# Approximate values from a learned model for known or invented materials

With ML-r2SCAN, we obtain for Sr₂Pt₃InGa₄ [I4̄m2] a formation enthalpy of -0.8 eV/atom.
Calculations on ErNiGe₂ [Cmcm] with ML-r2SCAN yield a formation enthalpy of -0.7 eV/atom.
With ML-r2SCAN, we obtain for Nd₂Ge₃O₉ [P1̄] a formation enthalpy of -2.6 eV/atom.
Calculations on CoCrC₂ [R3̄m] with ML-r2SCAN yield a formation enthalpy of 0.2 eV/atom.
Calculations on GaCl₂F [Pnna] with ML-r2SCAN+rVV10 yield a formation enthalpy of -1.8 eV/atom.
Calculations on CdSeCl [C2/m] with ML-r2SCAN+rVV10 yield a formation enthalpy of -0.9 eV/atom.
With ML-HSEsol, we obtain for Ag₃₂Ti₇SiSe₃₂ [I4̄2m] a formation enthalpy of -0.5 eV/atom.
With ML-r2SCAN, we obtain for Cr2BiAsO6 [P21] a formation enthalpy of -1.7 eV/atom.
With ML-r2SCAN, we obtain for Li₂MgAg [F4̄3m] a formation enthalpy of -0.1 eV/atom.
Calculations on ZrNi₅Al₆ [P4̄m2] with ML-r2SCAN yield a formation enthalpy of -0.6 eV/atom.
Calculations on Be₂Si₈As₆O₃₁ [C2/m] with ML-r2SCAN yield a formation enthalpy of -2.3 eV/atom.
Calculations on Nd₅BiSb₄ [Cmmm] with ML-r2SCAN+rVV10 yield a formation enthalpy of -1.4 eV/atom.
With ML-r2SCAN, we obtain for LiAl₂B₂As₂N₃ [Cmcm] a formation enthalpy of -1.0 eV/atom.
With ML-r2SCAN, we obtain for Dy₂Y₃Mn₃C₂N₂ [Amm2] a formation enthalpy of -0.8 eV/atom.
Calculations on Co6IrPd [Fm-3m] with ML-r2SCAN yield a formation enthalpy of 0.0 eV/atom.
Calculations on BaMg₁₁Al₃Cu₂Pd [C2/m] with ML-r2SCAN yield a formation enthalpy of -0.2 eV/atom.
With ML-r2SCAN+U+rVV10, we obtain for Ra₂Ni₃PbF₁₂ [C2/m] a formation enthalpy of -2.9 eV/atom.
With ML-PBE0, we obtain for Y₁₁RhF₃₆ [P1] a formation enthalpy of -3.9 eV/atom.
Calculations on FrRaH₃ [Imma] with ML-r2SCAN yield a formation enthalpy of -0.4 eV/atom.
Calculations on CoIrCl₆ [P1] with ML-r2SCAN+U+rVV10 yield a formation enthalpy of -0.7 eV/atom.
With ML-r2SCAN, we obtain for Sr₆N₃Cl₂F [C2/m] a formation enthalpy of -1.8 eV/atom.
With ML-r2SCAN, we obtain for YCr₃Cl₉ [Imm2] a formation enthalpy of -1.8 eV/atom.
Calculations on Zr₃₅Ga₆Co₉ [P4/nmm] with ML-r2SCAN yield a formation enthalpy of -0.3 eV/atom.
Calculations on Hf3Co8Rh [R3m] with ML-r2SCAN yield a formation enthalpy of -0.3 eV/atom.